Values estimated by a neural network for possibly hypothetical materials (not first-principles results).

compound & space group & case & method & remark & result \\
\hline
(10$\bar{1}$) Na$_{3}$GeS$_{3}$ surface & P2$_{1}$/c, no. 14 & from the bulk band edges & ML-r²SCAN+rVV10 & - & ionisation energy 4.57 eV \\
LaPd$_{5}$ on Cd$_{2}$SeTe(001) & - & - & ML-r2SCAN & - & interface energy -0.28 J m⁻² \\
Fm-3m Rh(111) on F-43m AlSb(110) & - & - & ML-r²SCAN+rVV10 with HSE06 band edges & this method failed a lab check & n-type SBH 0.85 eV \\
amorphous In82Ag10Ga8 oxide & - & - & ML-r²SCAN+rVV10 & a learned potential made the glass & density 6.85 g/cc \\